## 72.6ZrO2-16.6Bi2O3-10.8Nb2O5 glass (mol%)
ML-r2SCAN+rVV10 results
remark: a learned potential made the glass
density: 6.2 g/cm³

## rhombohedral SrGe2O2N2 (space group #166)
ML-HSE06+D3 results
energy of formation: -1.3 eV per atom

## monoclinic BiHgAgCaCl7 (space group #12)
ML-r2SCAN+rVV10 results
predicted band gap: 0.5 eV

## VW3Te8 (space group P6/mmm)
ML-r2SCAN+rVV10 results
shear modulus: 26 GPa

## Te0.65Mg0.35O1.46N0.127 glass
ML-DFT-r2SCAN results
remark: a learned potential made the glass
formation energy: -1.8 eV/atom

## orthorhombic VCa3N3 (space group #63), C substituting for N (C_N)
ML-DFT-HSE06 results
remark: further charges may be stable
transition level above valence band (0/-1): 0.8 eV

## Y2Zn2O5 (space group C2/c), Zn migration by the vacancy mechanism, charge: 2, path: the easiest
ML-r2SCAN on a learned potential's paths results
migration barrier: 1.1 eV

## hexagonal Ni2ThH6 (space group #191)
ML-DFT-r2SCAN results
shear modulus: 59 GPa

## baddeleyite-type ZrO2(001)/Al3Sc(111) interface
ML-r2SCAN+rVV10 with HSE06 band edges results
electron barrier: 0.9 eV

## monoclinic C12H11ClO (space group #9)
ML-r2SCAN+rVV10 results
mean electron mass: 6 electron masses

## trigonal Sc2Ge5Te9 (space group #157)
ML-r2SCAN+rVV10 results
predicted band gap: 0.1 eV

## In-doped Au at 900 K
ML-DFT-r2SCAN results
free energy of segregation to grain boundaries: -0.2 eV

## 53.8La2O3-33.8SiO2-12.3HfO2 glass (mol%)
ML-r2SCAN+rVV10 results
remark: a learned potential made the glass
Young's modulus: 82 GPa

## orthorhombic Zn6Ti3SiGe2N12 (space group #62)
ML-DFT-r2SCAN results
energy of formation: -0.7 eV per atom

## HfSiO4(100)/Cu3Au(111) interface
ML-r2SCAN+rVV10 with HSE06 band edges results
electron barrier: 2.8 eV

## orthorhombic SnSrGe (space group #63)
ML-DFT-r2SCAN results
shear modulus: 24 GPa